UAl2Ge2 (Pmmm)
functional: ML-DFT-r2SCAN
plasma frequency: 3.39 eV

Y5ThCrAgTe4S7 (P2/m)
functional: ML-DFT-r2SCAN
electronic permittivity: 7.99

P-62m SrAs(10-10) on Pnma LaYO3(110), fit 3
functional: ML-r²SCAN+rVV10
remark: this method failed a lab check
work of separation: 1.37 J/m²

Ba3O(OH)2Br2 (Pc), (010) surface, from the bulk band edges
functional: ML-DFT-r2SCAN
ionization energy: 5.22 eV

Ni5Mg(100) surface (F-43m, #216)
functional: ML-DFT-r2SCAN
surface energy: 2.04 J/m2

BiCaSrSbO6 (P222, #16)
functional: an ML model of a calculation of effective masses (r²SCAN on HSE06's structure, without spin-orbit coupling)
mean hole mass: 1.05 mₑ

Mg2LiBO4(110) surface (Pmn21, #31)
functional: ML-DFT-r2SCAN
ionization energy: 5.41 eV

BaTe2O7 (P212121, #19)
functional: ML-GW (G0W0@r²SCAN)
estimated band gap: 4.25 eV